Surrogate-model predictions

Task: estimate the ML-predicted r2SCAN+rVV10 result for Pd₄Se (110) with a Hf₅Ge₃ (10-10) overlayer.
Answer: work of separation 4.84 J m-2

Q: What does ML-predicted r2SCAN+rVV10 give for Nb₃Sn (100) with an YbHg (100) overlayer?
A: The work of separation is 2.64 J m-2.

Task: estimate the ML-predicted r2SCAN+rVV10 result for LaP (100) with a HgCdTe₂ (001) [zincblende (100)] overlayer.
Answer: work of separation 0.59 J m-2

Task: estimate the ML-predicted r2SCAN+rVV10 result for Ni(111) on LiGaO2(010) (β-NaFeO2 structure) (remark: this method failed a lab check: a work of adhesion's change between two substrates).
Answer: work of separation 1.58 J m-2

Task: estimate the ML-predicted r2SCAN+rVV10 result for Ni₃S₂ (01-12) with a TaIr₃ (100) overlayer.
Answer: work of separation 4.12 J m-2

Q: What does ML-predicted r2SCAN+rVV10 give for Au (001) on top of Al-terminated 211 MAX-type Ta₂AlC (0001) (remark: this method has passed no lab check, and failed one on pairs that react)?
A: The work of separation is 3.46 J m-2.

Q: What does ML-predicted r2SCAN+rVV10 give for Im-3m Cr(111) on Im-3m Ra(100)?
A: The work of separation is 1.41 J m-2.

Task: estimate the ML-predicted r2SCAN+rVV10 result for HoS (100) with a Hf₂Si (211) overlayer.
Answer: work of separation 1.73 J m-2

Q: What does ML-predicted r2SCAN+rVV10 give for I4/mmm TiGa3(001) on Fm-3m Mg2Ge(111) (remark: this method failed a lab check: work of separation)?
A: The work of separation is 1.52 J m-2.

Q: What does ML-predicted r2SCAN+rVV10 give for Sr₃SiO (010) with a Nb₃Al₂C (100) overlayer (remark: this method failed a lab check: work of separation)?
A: The work of separation is 2.04 J m-2.

Q: What does ML-predicted r2SCAN+rVV10 give for WS₂ (0001) with a Zr (0001) overlayer (remark: this method failed a lab check: work of separation)?
A: The work of separation is 2.36 J m-2.

Q: What does ML-predicted r2SCAN+rVV10 give for InF₃ (01-12) with a BaMg₂P₂ (0001) overlayer?
A: The work of separation is 1.26 J m-2.

Q: What does ML-predicted r2SCAN+rVV10 give for Cmcm ZrSi2(021) on I-42d CuInSe2(101) (remark: this method failed a lab check: work of separation)?
A: The work of separation is 1.14 J m-2.

Q: What does ML-predicted r2SCAN+rVV10 give for Pm-3n V3Ge(100) on Fm-3m PaAs(100)?
A: The work of separation is 2.65 J m-2.

Task: estimate the ML-predicted r2SCAN+rVV10 result for CuInSe₂ (101) with a FePd (001) overlayer (remark: this method failed a lab check: work of separation).
Answer: work of separation 2.06 J m-2

Task: estimate the ML-predicted r2SCAN+rVV10 result for Co₂AlSi₂ (0001) with a TaS₂ (0001) overlayer.
Answer: work of separation 0.99 J m-2

Task: estimate the ML-predicted r2SCAN+rVV10 result for BaZrN₂ (001) with a ScPt₃ (100) overlayer (remark: this method failed a lab check: work of separation).
Answer: work of separation 2.11 J m-2

Q: What does ML-predicted r2SCAN+rVV10 give for AlP (110) with a TiTc (110) overlayer (remark: this method failed a lab check: work of separation)?
A: The work of separation is 3 J m-2.

Q: What does ML-predicted r2SCAN+rVV10 give for Gd₂BiO₂ (103) with a VRh₃ (110) overlayer?
A: The work of separation is 2.53 J m-2.

Task: estimate the ML-predicted r2SCAN+rVV10 result for Ta₃Al₂C (100) with a MoSi₂ (001) overlayer.
Answer: work of separation 4.14 J m-2

Q: What does ML-predicted r2SCAN+rVV10 give for Ba₂PCl (0001) with an YB₂ (10-11) overlayer (remark: this method failed a lab check: work of separation)?
A: The work of separation is 0.62 J m-2.

Q: What does ML-predicted r2SCAN+rVV10 give for Immm V3B4(001) on P-3m1 Ag2F(01-11)?
A: The work of separation is 2.95 J m-2.

Task: estimate the ML-predicted r2SCAN+rVV10 result for Pm-3m Ni3Ge(111) on I41/a SrAu2O4(110) (remark: this method failed a lab check: work of separation).
Answer: work of separation 2.77 J m-2

Q: What does ML-predicted r2SCAN+rVV10 give for RbLuSe₂ (0001) with a Ni₃Se₂ (01-12) overlayer (remark: this method failed a lab check: work of separation)?
A: The work of separation is 0.42 J m-2.

Task: estimate the ML-predicted r2SCAN+rVV10 result for InSb (110) with a BiFeO₃ (11-20) overlayer.
Answer: work of separation 0.75 J m-2

Q: What does ML-predicted r2SCAN+rVV10 give for ThRh₃ (100) with a Hf₂Si (001) overlayer?
A: The work of separation is 6.54 J m-2.

Q: What does ML-predicted r2SCAN+rVV10 give for monoclinic Ga₂O₃ (100) with a Ba₃MgNb₂O₉ (10-12) overlayer?
A: The work of separation is 1.01 J m-2.

Task: estimate the ML-predicted r2SCAN+rVV10 result for SnF₄ (001) with a Pt (111) overlayer (remark: this method failed a lab check: work of separation).
Answer: work of separation 0.41 J m-2

Q: What does ML-predicted r2SCAN+rVV10 give for cubic GaN (110) with a NaI (110) overlayer?
A: The work of separation is 0.67 J m-2.

Task: estimate the ML-predicted r2SCAN+rVV10 result for Fm-3m Pt(111) on I-42m Zr3GeO8(001) (remark: this method failed a lab check: work of separation).
Answer: work of separation 1.21 J m-2

Q: What does ML-predicted r2SCAN+rVV10 give for Ru₅Si₃ (010) with a PdCu₃ (100) overlayer?
A: The work of separation is 3.72 J m-2.

Task: estimate the ML-predicted r2SCAN+rVV10 result for Pd (111) on top of pseudobrookite-type Ta₃N₅ (011) (remark: this method failed its lab check).
Answer: work of separation 1.83 J m-2